Estimates, from a fitted model

Typical ML-estimated formation enthalpy of yttrium oxide (Y5O3): -2.45 eV per atom
Typical ML-estimated band-gap energy of Fe3BrO4: 2.01 eV
Typical ML-estimated band-gap energy of O8PbV2Zn: 2.31 eV
Typical ML-estimated volume per atom of MnAs2S4N4Cl24: 25.4 Å³
Typical ML-estimated lattice contribution to the thermal conductivity of europium nickel arsenide (EuNiAs): 4.2 W/(m K)
Typical ML-estimated formation enthalpy of barium iron bromide (BaFeBr4): -1.68 eV per atom
Typical ML-estimated static dielectric constant of FeTeO3: 16.9
Typical ML-estimated band-gap energy of YK3Ge2O7: 6.12 eV